Surrogate-model predictions

Formula, System, Theory, Remark, Result
4H-SiC, "nearest-neighbor pair of an extra, interstitial Cr atom and substitutional Fe on the Si sublattice", ML-HSE06, -, pair binding energy (Fe_Si(-1) + Cr_i(+1) → Fe_Si–Cr_i(0)) 1.79 eV
baddeleyite-type HfO2, N_O-Sc_Hf complex, ML-predicted HSE06, shallow levels aren't counted, transition level above valence band (+1/-2) 2.12 eV